ML-r²SCAN+rVV10 with HSE06 band edges gives XeF4(100)/InGaSb2(100) [zincblende (110)] a barrier height for holes going from XeF4 to InGaSb2 of -2.86 eV.

ML-r2SCAN predicts that Zr3TlHF14 (space group I4_1/acd) has an electronic dielectric constant of 2.57.

ML-r2SCAN predicts that the Pr2Zn2O5 (001) surface (space group Pnma) (from the bulk band edges) (remark: 4f levels left out) has an IP of 4.39 eV.

ML-r2SCAN predicts that the Tb2La2In (11-1) surface (space group C2/c) has a surface energy per unit area of 0.90 J m⁻².

ML-r²SCAN with HSE06's shift predicts that amorphous 45.2Y2O3–38.7ZrO2–16.1La2O3 (mol%) (remark: a learned potential made the glass; this method failed a lab check) has a predicted Eg (Tauc) of 5.25 eV.

ML-r²SCAN+rVV10 with HSE06 band edges predicts that NaH(100)/As2Se3(010) has a barrier height for holes going from NaH to As2Se3 of 0.16 eV.

ML-r2SCAN predicts that a Zn3Lu gate electrode on amorphous ZrO2 (remark: a learned potential made the glass) has an unrelaxed Wad of 2.52 J m⁻².

ML-HSE06 with spin–orbit coupling gives ZnS0.625Se0.375/Zn0.5625Mg0.4375S0.625Se0.375 on Zn0.9375Cd0.0625S(110) (remark: this method failed a lab check) a barrier height for electrons going from ZnS0.625Se0.375 to Zn0.5625Mg0.4375S0.625Se0.375 of 0.03 eV.

ML-r2SCAN gives an isolated Ti impurity in Ag a heat of solution ΔH_sol from the pure element of 0.60 eV.

ML-HSE06 with spin–orbit coupling gives GaSb/AlGaP (Al content 87.5%) on GaSb(001) (remark: this method failed a lab check) a barrier height for electrons going from GaSb to Al0.875Ga0.125P of -0.51 eV.

ML-HSE06 predicts that O vacancy in ThHf2SiO8 (space group P21) (remark: further charges may be stable) has a (+/0) CTL above the VBM of 4.55 eV.

ML-HSE06 gives YMg3AsP2 (space group R3m) a predicted Eg of 1.30 eV.

ML-r²SCAN+rVV10 with HSE06 band edges predicts that Ta(100) on a hexagonal CdSe(10-10) substrate (remark: this method failed a lab check) has an Ec − EF at the interface of -0.12 eV.

ML-r²SCAN with HSE06 band edges gives the AlGaN2(10-10)–WP2 interface (remark: this method failed a lab check) an Ec − EF at the interface of 1.31 eV.

ML-r²SCAN+rVV10 gives amorphous Hf0.42Mg0.3Ba0.25Al0.03O1.153N0.188 (remark: a learned potential made the glass) a density of 6.56 g cm⁻³.

an ML model of the study of a defect (r²SCAN, against HSE06's band edges, with one trapped carrier's self-interaction removed) predicts that interstitial Li in Hf3ZrO8 (space group P-1) (remark: further charges may be stable) has an energy of formation of the defect with the Fermi energy at the gap centre, in the growth limit that favours it of -0.40 eV.